Surrogate-model predictions

LaZn5 (10-10)/Cu3Al (021) by ML-r2SCAN+rVV10 => work of interfacial separation 3 J/m2
TiB (101)/VTc (110) by ML-r2SCAN+rVV10 => work of interfacial separation 4.7 J/m2
Pm-3n Mo3Ge(110) on P63/mmc La(0001) by ML-r2SCAN+rVV10 => work of interfacial separation 3.3 J/m2
R-3c AlF3(11-20) on Fm-3m Li2S(110) by ML-r2SCAN+rVV10 => work of interfacial separation 1 J/m2
B13C2 (0001)/Hf (10-11) by ML-r2SCAN+rVV10 => work of interfacial separation 5 J/m2
Fm-3m Co(100) on Fm-3m Fe3Si(100) by ML-r2SCAN+rVV10 => work of interfacial separation 5 J/m2
PrHg (110)/Ni3Sn4 (100) by ML-r2SCAN+rVV10 => work of interfacial separation 2.5 J/m2
LaCuO3 (01-12)/Zr5Ge3 (10-10) by ML-r2SCAN+rVV10 => work of interfacial separation 7.2 J/m2
LiTl (100)/NbGe2 (10-11) by ML-r2SCAN+rVV10 => work of interfacial separation 1.6 J/m2
RuO2 (101)/cubic TaN (100) by ML-r2SCAN+rVV10 => work of interfacial separation 3.5 J/m2
InGaP2 (001) [zincblende (100)]/SrSe (100) by ML-r2SCAN+rVV10 => work of interfacial separation 0.6 J/m2
ZrAl3 (101)/KErS2 (10-14) by ML-r2SCAN+rVV10 (remark: this method failed a lab check: work of separation) => work of interfacial separation 1 J/m2
Ir(001) on SiC(110) (zinc blende structure) by ML-r2SCAN+rVV10 (remark: this method failed its lab check) => work of separation (WoS) 4.4 J/m2
Au (111)/Cd2GeAs4 (001) by ML-r2SCAN+rVV10 (remark: this method failed a lab check: work of separation) => work of interfacial separation 1.2 J/m2
Ta2Ni (211)/Ba2ZnBi2 (011) by ML-r2SCAN+rVV10 (remark: this method failed a lab check: work of separation) => work of interfacial separation 2.1 J/m2
Sb (0001) coating on Ti-terminated CaTiO3 (010) (orthorhombic perovskite type) by ML-r2SCAN+rVV10 (remark: this method failed a lab check: a work of adhesion's change between two substrates) => work of separation (WoS) 0.4 J/m2
CuInTe2 (001)/NbRuSb (100) by ML-r2SCAN+rVV10 => work of interfacial separation 1.8 J/m2
YNiSb (100)/BaAgP (10-10) by ML-r2SCAN+rVV10 => work of interfacial separation 1.4 J/m2
Ag2F (01-11)/V (110) by ML-r2SCAN+rVV10 => work of interfacial separation 3.5 J/m2
Ba3SnO (110)/BeTe (110) by ML-r2SCAN+rVV10 (remark: this method failed a lab check: work of separation) => work of interfacial separation 0.6 J/m2
TiSi2 (010) (Cmcm)/CaPtO3 (110) by ML-r2SCAN+rVV10 (remark: this method failed a lab check: work of separation) => work of interfacial separation 4.1 J/m2
SiC2N4 (111)/Ca4As2O (101) by ML-r2SCAN+rVV10 => work of interfacial separation 1.6 J/m2
Fd-3m LaRh2(100) on Pnma MoO3(100) by ML-r2SCAN+rVV10 (remark: this method failed a lab check: work of separation) => work of interfacial separation 3.1 J/m2
Ba2ZrS4 (001)/CsPbF3 (100) by ML-r2SCAN+rVV10 => work of interfacial separation 0.7 J/m2
Pm-3m HoMg(100) on Fm-3m Rb2S(110) by ML-r2SCAN+rVV10 (remark: this method failed a lab check: work of separation) => work of interfacial separation 0.8 J/m2
hexagonal La (0001)/ScAl3N4 (010) [wurtzite (11-20)] by ML-r2SCAN+rVV10 (remark: this method failed a lab check: work of separation) => work of interfacial separation 1.9 J/m2
Cc Cu2GeS3(010) on R-3 Y6WO12(10-11) by ML-r2SCAN+rVV10 => work of interfacial separation 1.1 J/m2
Nb5Te4 (100)/Sr3SnO (100) by ML-r2SCAN+rVV10 => work of interfacial separation 0.7 J/m2
hexagonal NbN (10-11)/Ti5Al2C3 (0001) by ML-r2SCAN+rVV10 => work of interfacial separation 3.9 J/m2
AlO2H (100)/Ba2ZnN2 (110) by ML-r2SCAN+rVV10 => work of interfacial separation 0.8 J/m2
Cu2ZnGeSe4 (001)/BaO2 (001) by ML-r2SCAN+rVV10 => work of interfacial separation 0.6 J/m2
Cmce Ga(111) on Fm-3m Co(100) by ML-r2SCAN+rVV10 => work of interfacial separation 3.5 J/m2